According to ML-DFT-r2SCAN, potassium tetrachlorochromate(II) (K2CrCl4) in I4/mmm, tetragonal has a magnon bandwidth of 128 meV.